Estimated by a model fitted to DFT

compound  system  functional  remark  result
hafnon (hafnium(IV) silicate)  Al atom occupying a Si lattice site neighboring a Cu interstitial (Al_Si–Cu_i)  surrogate HSE06  -  E_bind for EF at the CBM (isolated defects minus complex) -0.17 eV
cubic scandium sesquioxide  Mo atom occupying a Sc lattice site neighboring a Ta atom occupying a Sc lattice site (Mo_Sc–Ta_Sc)  ML-predicted HSE06  shallow levels aren't counted  (0/1−) charge transition level above the VBM 4.99 eV